B14H10FN3O (C2/c) / ML-r2SCAN+rVV10 shifted to the HSE06 gap / limiting efficiency of a 0.5-micrometre-thick solar cell based on the direct absorption spectrum: 0.0 %
Na2SeO3 (P-3, no. 147) / ML-r2SCAN shifted to the HSE06 gap / limiting efficiency of a 0.5-micrometre-thick solar cell based on the direct absorption spectrum: 0.0 %
LaAcO2Te (P3m1, no. 156) / ML-r2SCAN+rVV10 shifted to the HSE06 gap / limiting efficiency of a 0.5-micrometre-thick solar cell based on the direct absorption spectrum: 4.2 %
C22H15Cl2O6Si (P1, no. 1) / ML-r2SCAN+rVV10 shifted to the HSE06 gap / limiting efficiency of a 0.5-micrometre-thick solar cell based on the direct absorption spectrum: 13.3 %
C17H10FN3O2 (P-1, no. 2) / ML-r2SCAN+rVV10 shifted to the HSE06 gap / limiting efficiency of a 0.5-micrometre-thick solar cell based on the direct absorption spectrum: 2.6 %
C4H6CaN6O8As2 (P21/c, no. 14) / ML-r2SCAN+rVV10 shifted to the HSE06 gap / limiting efficiency of a 0.5-micrometre-thick solar cell based on the direct absorption spectrum: 0.0 %
Pb3Se2I2 (C2/m, no. 12) / ML-r2SCAN+rVV10 shifted to the HSE06 gap / limiting efficiency of a 0.5-micrometre-thick solar cell based on the direct absorption spectrum: 23.0 %
RbAgTcF6 (P-31c, no. 163) / ML-r2SCAN shifted to the HSE06 gap / limiting efficiency of a 0.5-micrometre-thick solar cell based on the direct absorption spectrum: 0.0 %
RbCaLaCl6 (P-31c, no. 163) / ML-r2SCAN+rVV10 shifted to the HSE06 gap / limiting efficiency of a 0.5-micrometre-thick solar cell based on the direct absorption spectrum: 0.0 %
RbY2LiS4 (Cmcm, no. 63) / ML-r2SCAN+rVV10 shifted to the HSE06 gap / limiting efficiency of a 0.5-micrometre-thick solar cell based on the direct absorption spectrum: 1.7 %
Ba3Sc2Sb4 (C2/m, no. 12) / ML-r2SCAN+rVV10 shifted to the HSE06 gap / limiting efficiency of a 0.5-micrometre-thick solar cell based on the direct absorption spectrum: 14.1 %
Sr2PtO4 (I41/acd, no. 142) / ML-r2SCAN shifted to the HSE06 gap / limiting efficiency of a 0.5-micrometre-thick solar cell based on the direct absorption spectrum: 9.0 %
Cs3NpF7 (Cm, no. 8) / ML-r2SCAN shifted to the HSE06 gap / limiting efficiency of a 0.5-micrometre-thick solar cell based on the direct absorption spectrum: 0.0 %
Si2SnC3O8 (Pn-3m, no. 224) / ML-r2SCAN shifted to the HSE06 gap / limiting efficiency of a 0.5-micrometre-thick solar cell based on the direct absorption spectrum: 0.0 %
Fr2Sc2Sb2O7 (P-3m1, no. 164) / ML-r2SCAN shifted to the HSE06 gap / limiting efficiency of a 0.5-micrometre-thick solar cell based on the direct absorption spectrum: 0.0 %
TiCr3(PO4)6 (P1, no. 1) / ML-r2SCAN+U shifted to the HSE06 gap / limiting efficiency of a 0.5-micrometre-thick solar cell based on the direct absorption spectrum: 29.0 %